Calculated results with some random noise added

crystal	symmetry	case	functional	pairing energy for neutral pair from neutral constituents (isolated defects minus complex) [eV]
BN	F-43m	Be on B's site next to S on N's site	approximate HSE06 hybrid DFT	6.36